Surrogate-model predictions

- Au(001) on a ZrC(110) substrate: ML-estimated r2SCAN+rVV10 (remark: this method has passed no lab check, and failed one on pairs that react) work of separation 3.03 J/m²
- ZrSi$_{2}$(010) (Cmcm)/CaWO$_{4}$(001) (I4$_{1}$/a): ML-estimated r2SCAN+rVV10 (remark: this method failed a lab check: work of separation) work of separation 1.78 J/m²
- MgH$_{2}$(100) (P4$_{2}$/mnm)/YNiSb(100) (F$\bar{4}$3m): ML-estimated r2SCAN+rVV10 work of separation 1.38 J/m²
- Pm-3m FeRh(110) on P63/mcm Zr5Al3C(10-11): ML-estimated r2SCAN+rVV10 work of separation 3.54 J/m²
- HoTl(100) (Pm$\bar{3}$m)/KLaO$_{2}$(0001) (R$\bar{3}$m): ML-estimated r2SCAN+rVV10 (remark: this method failed a lab check: work of separation) work of separation 0.43 J/m²
- Co$_{2}$FeAl(100) (Fm$\bar{3}$m)/MgMoN$_{2}$(10$\bar{1}$2) (P6$_{3}$/mmc): ML-estimated r2SCAN+rVV10 (remark: this method failed a lab check: work of separation) work of separation 4.01 J/m²
- Cu$_{6}$Sn$_{5}$(100) (C2/c)/Mg(10$\bar{1}$1) (P6$_{3}$/mmc): ML-estimated r2SCAN+rVV10 work of separation 1.72 J/m²
- P63/mmc Nb4AlC3(0001) on Fd-3m ScNi2(111): ML-estimated r2SCAN+rVV10 work of separation 4.55 J/m²
- Ti$_{9}$Se$_{2}$(010) (Pbam)/Nb$_{2}$Se(001) (C2/m): ML-estimated r2SCAN+rVV10 work of separation 1.79 J/m²
- R-3 CrCl3(0001) on 6H SiC(0001)B: ML-estimated r2SCAN+rVV10 work of separation 0.5 J/m²
- CuSe$_{2}$(010) (Pnnm)/RuAl(100) (Pm$\bar{3}$m): ML-estimated r2SCAN+rVV10 work of separation 3.78 J/m²
- Fd-3m HfW2(100) on Fd-3m LaPt2(110): ML-estimated r2SCAN+rVV10 work of separation 4.1 J/m²